Machine-learning estimates, not calculations

ML-r2SCAN+rVV10 predicts that I4/mmm In(101) on Pm-3m ScF3(110) (remark: this method failed a lab check: work of separation) has a W_sep of 0.3 J m-2.

ML-r2SCAN+rVV10 gives an Y2C3(110)/Tc(10-10) stack a W_sep of 3.1 J m-2.

ML-r2SCAN+rVV10 predicts that Ir(111) on Nb2C(01−11) (anti-CdI2 structure) (remark: this method has passed no lab check, and failed one on pairs that react) has a W_sep of 4.9 J m-2.

ML-r2SCAN+rVV10 gives a HoHg(110)/VRh3(100) stack a W_sep of 3.7 J m-2.

ML-r2SCAN+rVV10 predicts that a Hf(10-11)/ZrB2(11-20) stack has a W_sep of 5 J m-2.

ML-r2SCAN+rVV10 predicts that P4/mmm MnPt(101) on I4122 CdAs2(110) (remark: this method failed a lab check: work of separation) has a W_sep of 1.6 J m-2.

ML-r2SCAN+rVV10 predicts that an Y2BiO2(001)/Tb(10-10) stack has a W_sep of 2.6 J m-2.

ML-r2SCAN+rVV10 predicts that P-6m2 MoP(10-10) on Fm-3m Rb2O(110) (remark: this method failed a lab check: work of separation) has a W_sep of 1.4 J m-2.

ML-r2SCAN+rVV10 gives Rh(001) on YF3(010) (β-YF3 structure) (remark: this method failed a lab check: a work of adhesion's change between two substrates) a W_sep of 0.6 J m-2.

ML-r2SCAN+rVV10 gives a Bi2Ru2O7(111)/Bi2Te2Se(0001) stack (remark: this method failed a lab check: work of separation) a W_sep of 0.5 J m-2.

ML-r2SCAN+rVV10 predicts that a rhombohedral LaAlO3(10-14)/NaBr(110) stack has a W_sep of 0.5 J m-2.

ML-r2SCAN+rVV10 gives a TaNi2(001)/AlGaAs2(112) [zincblende (110)] stack (remark: this method failed a lab check: work of separation) a W_sep of 2.9 J m-2.

ML-r2SCAN+rVV10 predicts that a Nb5Ge3(101)/trigonal GeO2(10-10) stack (remark: this method failed a lab check: work of separation) has a W_sep of 3.6 J m-2.

ML-r2SCAN+rVV10 predicts that a Ta5Si3(101)/Fe3Al2Si4(010) stack has a W_sep of 4.1 J m-2.

ML-r2SCAN+rVV10 predicts that a CrB(010)/HfIr3(100) stack has a W_sep of 5.5 J m-2.

ML-r2SCAN+rVV10 gives Pm-3m VIr3(110) on F-43m InSb(110) (remark: this method failed a lab check: work of separation) a W_sep of 3 J m-2.